- amorphous Si₂₃.₅Ge₈.₇La₁.₃O₆₆.₄: ML-r2SCAN+rVV10 (remark: a learned potential made the glass) formation energy E_f -2.67 eV/atom
- amorphous Si₂₀.₄Mg₁₃.₁Al₅O₆₁.₅: ML-r2SCAN+rVV10 (remark: a learned potential made the glass) formation energy E_f -3.01 eV/atom
- amorphous GePSe (atomic ratio Ge:P:Se = 21:8:71): ML-r2SCAN+rVV10 (remark: a learned potential made the glass) formation energy E_f -0.11 eV/atom
- amorphous Hf40Si39Al21 oxide: ML-r2SCAN+rVV10 (remark: a learned potential made the glass) formation energy E_f -3.29 eV/atom
- amorphous Te₂₀.₃Sn₁₀.₇Zr₂.₃O₆₆.₇: ML-r2SCAN+rVV10 (remark: a learned potential made the glass) formation energy E_f -1.50 eV/atom
- amorphous Si67Te25Ca8 oxide: ML-r2SCAN+rVV10 (remark: a learned potential made the glass) formation energy E_f -2.51 eV/atom
- amorphous TiSiBO (atomic ratio Ti:Si:B:O = 36:37:21:6, ρ = 2.638 g/cm³): ML-r2SCAN+rVV10 (remark: a learned potential made the glass) formation energy E_f -0.38 eV/atom
- amorphous Ge50Zn31W10Sn9 oxide: ML-r2SCAN+rVV10 (remark: a learned potential made the glass) formation energy E_f -1.76 eV/atom
- amorphous Sn₁₈.₅In₁₄.₅Ga₃.₃O₆₃.₇: ML-r2SCAN+rVV10 (remark: a learned potential made the glass) formation energy E_f -1.78 eV/atom
- amorphous C67Si16H17 at 2.447 g/cm³: ML-r2SCAN+rVV10 (remark: a learned potential made the glass) formation energy E_f 0.39 eV/atom
- amorphous Te₂₂.₉Ti₆.₅Bi₄.₈O₆₅.₉: ML-r2SCAN+rVV10 (remark: a learned potential made the glass) formation energy E_f -1.54 eV/atom
- amorphous Zr₂₂Sc₉.₁Si₃.₈O₆₅.₂: ML-r2SCAN+rVV10 (remark: a learned potential made the glass) formation energy E_f -3.62 eV/atom
- amorphous N91Ge9 oxide: ML-r2SCAN+rVV10 (remark: a learned potential made the glass) formation energy E_f -1.08 eV/atom
- amorphous Ta₂₃.₄Zr₄.₇Nb₁.₂O₇₀.₈: ML-r2SCAN+rVV10 (remark: a learned potential made the glass) formation energy E_f -3.11 eV/atom
- amorphous Al50Mg41Zr9 oxynitride with 39% N: ML-r2SCAN+rVV10 (remark: a learned potential made the glass) formation energy E_f -2.35 eV/atom
- amorphous Ti₃₃.₈La₃.₃O₄₃.₄N₁₉.₅: ML-r2SCAN+rVV10 (remark: a learned potential made the glass) formation energy E_f -2.74 eV/atom